ML estimates for materials that may not exist (not first-principles results)

ML-r2SCAN meta-GGA predicts that Ga20Ge2In4Sc3Zn6 [P42/mnm, #136] has an absorptive part of the interband relative permittivity at 0.5 eV of 172.

ML-r2SCAN meta-GGA predicts that Ba8PtGa2 [C2/m] has an absorptive part of the interband relative permittivity at 0.5 eV of 39.7.

ML-r2SCAN meta-GGA predicts that AuCrHfSc [F-43m, #216] has an absorptive part of the interband relative permittivity at 0.5 eV of 53.

ML-r2SCAN meta-GGA predicts that GeTa4 [P21/m, #11] has an absorptive part of the interband relative permittivity at 0.5 eV of 85.

ML-r2SCAN meta-GGA predicts that IrSiZn2 [P63/mmc, #194] has an absorptive part of the interband relative permittivity at 0.5 eV of 7.6.

ML-r2SCAN meta-GGA gives Ga3PtSi2Ti3 [P-62m, #189] an absorptive part of the interband relative permittivity at 0.5 eV of 58.

ML-r2SCAN meta-GGA gives CoNb5Pt4 [P4/mmm, #123] an absorptive part of the interband relative permittivity at 0.5 eV of 71.

ML-r2SCAN meta-GGA gives CrP2Ru5Y2 [P4/mbm, #127] an absorptive part of the interband relative permittivity at 0.5 eV of 33.5.

ML-r²SCAN+rVV10 predicts that ordered La2SbAs1.5P0.5 [P63/mmc, #194] has an absorptive part of the interband relative permittivity at 0.5 eV of 12.2.

ML-r2SCAN meta-GGA predicts that Ge4MgPd3Y2 [P-4m2, #115] has an absorptive part of the interband relative permittivity at 0.5 eV of 59.

ML-r2SCAN meta-GGA gives AgPd4S8 [C2/m, #12] an absorptive part of the interband relative permittivity at 0.5 eV of 12.4.

ML-r2SCAN meta-GGA predicts that Al5MnNiZr [I4mm, #107] has an absorptive part of the interband relative permittivity at 0.5 eV of 46.

ML-r2SCAN meta-GGA gives CaNiV6 [P4/mmm, #123] an absorptive part of the interband relative permittivity at 0.5 eV of 66.

ML-r2SCAN meta-GGA predicts that Cu2Ga2Ni3RuV2 [R3m, #160] has an absorptive part of the interband relative permittivity at 0.5 eV of 48.

ML-r2SCAN meta-GGA gives As6La2Si [P6/mmm, #191] an absorptive part of the interband relative permittivity at 0.5 eV of 46.

ML-r2SCAN meta-GGA predicts that AuBaGeIn2 [I4mm, #107] has an absorptive part of the interband relative permittivity at 0.5 eV of 35.4.

ML-r2SCAN meta-GGA gives Ca3In3Ni2 [C2/m, #12] an absorptive part of the interband relative permittivity at 0.5 eV of 71.

ML-r2SCAN meta-GGA predicts that HfTiW4N6 [P-62c] has an absorptive part of the interband relative permittivity at 0.5 eV of 26.4.

ML-r2SCAN meta-GGA predicts that CaLaNi [I4/mmm, #139] has an absorptive part of the interband relative permittivity at 0.5 eV of 58.

ML-r2SCAN meta-GGA gives La3Mg4 [I4/mmm, #139] an absorptive part of the interband relative permittivity at 0.5 eV of 77.

ML-r2SCAN meta-GGA gives BaO6ReSrTb [Pm, #6] an absorptive part of the interband relative permittivity at 0.5 eV of 1.09.

ML-r2SCAN meta-GGA gives Cu4O4Sc [I-42m, #121] an absorptive part of the interband relative permittivity at 0.5 eV of 6.5.

ML-r2SCAN meta-GGA predicts that GaRhY3 [Pmmn, #59] has an absorptive part of the interband relative permittivity at 0.5 eV of 57.

ML-r2SCAN meta-GGA gives Al6Cu10Sc [P-31m, #162] an absorptive part of the interband relative permittivity at 0.5 eV of 88.